# Output of a DFT surrogate for known or invented materials

Calculations on La3MgIr8 (R3m) with ML-r2SCAN meta-GGA yield an absorptance averaged over the solar spectrum in the opaque limit of 33.3 %.
Calculations on Sc2Al4Zn6Ge3 (P-31m) with ML-r2SCAN meta-GGA yield an absorptance averaged over the solar spectrum in the opaque limit of 32.5 %.
With ML-r2SCAN+rVV10, we obtain for Sr6Ag3Pd5Au10Se6 (Amm2) an absorptance averaged over the solar spectrum in the opaque limit of 55.2 %.
With ML-r2SCAN meta-GGA, we obtain for Ag5Zn4Nb (P4/mmm) an absorptance averaged over the solar spectrum in the opaque limit of 25.1 %.
With ML-r2SCAN meta-GGA, we obtain for Ta3GaB2 (P63/mmc) an absorptance averaged over the solar spectrum in the opaque limit of 47.7 %.
With ML-r2SCAN meta-GGA, we obtain for W2Rh3Pd3 (Amm2) an absorptance averaged over the solar spectrum in the opaque limit of 36.3 %.
With ML-r2SCAN meta-GGA, we obtain for Ca3Mg2Pd4 (C2/m) an absorptance averaged over the solar spectrum in the opaque limit of 34.3 %.
Calculations on ErLu2Fe9 (R-3m) with ML-r2SCAN meta-GGA yield an absorptance averaged over the solar spectrum in the opaque limit of 40.4 %.
With ML-r2SCAN meta-GGA, we obtain for Ti22Nb7Pt14W2C15 (P63mc) an absorptance averaged over the solar spectrum in the opaque limit of 42.1 %.
Calculations on Sc2PdIn8 (P4/mmm) with ML-r2SCAN meta-GGA yield an absorptance averaged over the solar spectrum in the opaque limit of 32.9 %.
Calculations on B2Ni3Si (P63/mmc) with ML-r2SCAN meta-GGA yield an absorptance averaged over the solar spectrum in the opaque limit of 43.5 %.
Calculations on ordered V2Ga0.5Al0.5 (P4/mmm) with ML-r2SCAN meta-GGA yield an absorptance averaged over the solar spectrum in the opaque limit of 44.8 %.
Calculations on Al2NiPd2Au3 (C2/m) with ML-r2SCAN meta-GGA yield an absorptance averaged over the solar spectrum in the opaque limit of 33.2 %.
With ML-r2SCAN meta-GGA, we obtain for Mg2GaAg4Ir3W (R3m) an absorptance averaged over the solar spectrum in the opaque limit of 40.1 %.
Calculations on La4Ir2Sb (P312) with ML-r2SCAN meta-GGA yield an absorptance averaged over the solar spectrum in the opaque limit of 51.7 %.
With ML-r2SCAN meta-GGA, we obtain for Si4Au8In (I4/mmm) an absorptance averaged over the solar spectrum in the opaque limit of 30.7 %.
With ML-r2SCAN meta-GGA, we obtain for Al2Ti2InC3 (P63/mmc) an absorptance averaged over the solar spectrum in the opaque limit of 49.7 %.
With ML-r2SCAN meta-GGA, we obtain for Ta2NbPt (C2/m) an absorptance averaged over the solar spectrum in the opaque limit of 34.7 %.
With ML-r2SCAN meta-GGA, we obtain for Y4Rh2I4Bi (C2/m) an absorptance averaged over the solar spectrum in the opaque limit of 67.9 %.
Calculations on BaMg3Pt (Pm-3m) with ML-r2SCAN meta-GGA yield an absorptance averaged over the solar spectrum in the opaque limit of 53.2 %.
Calculations on Ag2Sb2Se (C2/m) with ML-r2SCAN+rVV10 yield an absorptance averaged over the solar spectrum in the opaque limit of 51.3 %.
Calculations on Y7TaCo15Ge7P9 (R3m) with ML-r2SCAN meta-GGA yield an absorptance averaged over the solar spectrum in the opaque limit of 50.6 %.
With ML-r2SCAN meta-GGA, we obtain for IrNi8 (I4/mmm) an absorptance averaged over the solar spectrum in the opaque limit of 27.0 %.
With ML-r2SCAN+rVV10, we obtain for CuPdTe4 (Amm2) an absorptance averaged over the solar spectrum in the opaque limit of 28.4 %.